Machine-learning estimates for materials that may not exist:

crystal & symmetry & case & theory & remark & result \\
\hline
film of Ge (100) (Fd-3m) on GaSb (100) (F-43m) & - & - & ML-r2SCAN+rVV10 & this method failed a lab check & work of separation 1.48 J/m² \\
AgYTe$_2$ (100) (P-42$_1$m) on top of SnS (100) (Pnma) & - & - & ML-r2SCAN+rVV10 with HSE06 band edges & - & valence offset (film less substrate) -1.10 eV \\
orthorhombic Ba$_4$Hg$_6$P$_4$Se$_9$ & Pmn2$_1$ & (110) slab & ML-DFT (r2SCAN) & - & ionization potential 4.91 eV \\
monoclinic Sr$_2$Ge$_3$O$_8$ & C2/m & (100) slab & ML-DFT (r2SCAN) & - & ionization potential 2.69 eV \\
monoclinic Ag$_2$SrCoV$_2$O$_8$ & P2$_1$/c & - & ML-r2SCAN+U & - & hole mass 5.5 m_e \\
film of Cr$_2$AlC (0001) (P6$_3$/mmc) on SrN$_2$O$_6$ (111) (Pa-3) & - & - & ML-r2SCAN+rVV10 & this method failed a lab check & work of separation 3.62 J/m² \\
monoclinic HfZrAs & Pm & - & ML-DFT (r2SCAN) & - & predicted band gap 0.00 eV \\
hexagonal ScWSn & P6$_3$/mmc & (11-28) slab & ML-DFT (r2SCAN) & - & work function 3.87 eV \\
triclinic copper(II) perrhenate & P-1 & - & ML-r2SCAN+rVV10 & - & mean electron effective mass 20.9 electron masses \\
CuAu (101)/baddeleyite-type HfO$_2$ (111) interface & - & - & ML-r2SCAN+rVV10 with HSE06 band edges & - & electron barrier 2.04 eV \\
monolayer PtTe2 on In(101) & - & - & ML-r2SCAN+rVV10 with HSE06 band edges & this method failed a lab check & electron barrier 0.60 eV \\
Fe2AgAl3 & P4/mmm & - & ML-DFT (r2SCAN) & - & formation energy -0.16 eV per atom \\